{"formula": "cubic Sn₆Pd₇Al₁₆", "sg": "Fm-3m, #225", "xc": "ML-r²SCAN+rVV10", "Young's modulus [GPa]": 124}
{"formula": "monoclinic Zr₅Co", "sg": "C2/m, #12", "xc": "ML-r²SCAN", "cohesive energy [eV/atom]": 5.5}